ML estimates for possibly hypothetical materials (not first-principles results).

We ran ML-r²SCAN on CuTlVO4 [Cm] and found that its cohesion energy is 4.78 eV atom⁻¹. When C₄H₈AsOPS₂ [P-1] is calculated with ML-r2SCAN+rVV10, the cohesion energy is 4.12 eV atom⁻¹. When the strontium rhodium palladium boride SrRhPd₂B [P4/mmm] is calculated with ML-r²SCAN, the cohesion energy is 4.85 eV atom⁻¹. When the Co-Ni-Ga compound Co₂Ni₃Ga₅ [C2/m] is calculated with ML-r²SCAN, the cohesion energy is 4.04 eV atom⁻¹.